Values estimated by a neural network:

When monoclinic Bi2Se3O10(11-1) on monoclinic MgWO4(010) is calculated with ML-r2SCAN+rVV10, the interface dipole potential is 0.27 eV. We ran ML-r2SCAN+rVV10 on half-Heusler VFeSb(110) on rhombohedral BaTiO3(11-20) and found that its interface dipole potential is 0.81 eV. We ran ML-r2SCAN+rVV10 on hexagonal Nb2GaC(0001) on orthorhombic Cs2S3(110) and found that its interface dipole potential is 1.36 eV. We ran ML-r2SCAN+rVV10 on cubic GeTe(100) on tetragonal InGaAs2(112) [zincblende (110)], coincidence cell 2 and found that its interface dipole potential is -0.17 eV. We ran ML-r2SCAN+rVV10 on trigonal Li2CeP2(0001) on c-BN(110) and found that its interface dipole potential is -0.99 eV. When cubic Sc2O3(100) on rhombohedral RbHoSe2(0001) is calculated with ML-r2SCAN+rVV10, the interface dipole potential is 1.91 eV. When cubic TiN(100) on cubic Si(111), coincidence cell 3 is calculated with ML-r2SCAN+rVV10, the interface dipole potential is -2.14 eV. We ran ML-r2SCAN+rVV10 on F-43m InP(111)B on Pm-3m LaAlO3(110) and found that its interface dipole potential is 0.60 eV. We ran ML-r2SCAN+rVV10 on trigonal BaMg2Bi2(0001) on rhombohedral MgTiO3(0001) and found that its interface dipole potential is 1.48 eV. We ran ML-r2SCAN+rVV10 on cubic Li2Te(111) on orthorhombic YAlO3(100) and found that its interface dipole potential is -0.24 eV. We ran ML-r2SCAN+rVV10 on rhombohedral ZnSnO3(11-20) on zinc-blende AlSb(110) and found that its interface dipole potential is 0.73 eV. We ran ML-r2SCAN+rVV10 on orthorhombic SrCO3(001) on orthorhombic BaTiO3(100) and found that its interface dipole potential is -2.08 eV. When bcc Na(110) on tetragonal Ba3SiO5(110) is calculated with ML-r2SCAN+rVV10, the interface dipole potential is 1.95 eV. We ran ML-r2SCAN+rVV10 on Fm-3m ThO2(111) on I41/amd LuPO4(110) and found that its interface dipole potential is -1.09 eV. We ran ML-r2SCAN+rVV10 on fcc Al(111) on hexagonal SrCuAs(10-12) and found that its interface dipole potential is 0.87 eV. When monoclinic TiS3(001) on cubic Tm2O3(110) is calculated with ML-r2SCAN+rVV10, the interface dipole potential is 0.16 eV. We ran ML-r2SCAN+rVV10 on tetragonal NbP(103) on cubic CdSe(110) and found that its interface dipole potential is 0.24 eV. When cubic GaSb(110) on hexagonal WS2(0001) is calculated with ML-r2SCAN+rVV10, the interface dipole potential is -0.10 eV. We ran ML-r2SCAN+rVV10 on cubic BaF2(110) on rhombohedral TlBiS2(10-14) and found that its interface dipole potential is -1.31 eV. We ran ML-r2SCAN+rVV10 on R-3m RbErS2(0001) on F-43m ZnSe(111)A and found that its interface dipole potential is -1.55 eV. When rhombohedral InSe(0001) on rhombohedral Bi2Te2S(0001) is calculated with ML-r2SCAN+rVV10, the interface dipole potential is 0.08 eV. When fluorite CaF2(110) on monoclinic BiVO4(11-1), coincidence cell 4 is calculated with ML-r2SCAN+rVV10, the interface dipole potential is -0.59 eV. When tetragonal LaOF(100) on orthorhombic Ca3SiO(100) is calculated with ML-r2SCAN+rVV10, the interface dipole potential is -0.94 eV. When I4/mmm Ca4P2O(001) on Fm-3m YN(100) is calculated with ML-r2SCAN+rVV10, the interface dipole potential is 0.15 eV.